Estimated by a model fitted to DFT

compound; space group; system; method; remark; result
monoclinic HfO2; -; extra N atom between lattice sites immediately neighbouring Se at a site normally held by O; surrogate HSE06; shallow levels aren't counted; transition level above valence band (+3/+2) 1.73 eV
β-Ga2O3; C2/m; N occupying one O site paired with P at a site normally held by O at nearest-neighbour distance; estimated HSE06; shallow levels aren't counted; ε(+6/+4) above the valence band maximum 0.59 eV